Surrogate-model predictions

SnO2 [P42/mnm], diffusion of the Ge_Sn-V_Sn complex, rutile, charge state -4 by estimated DFT (r2SCAN) => migration barrier 2.35 eV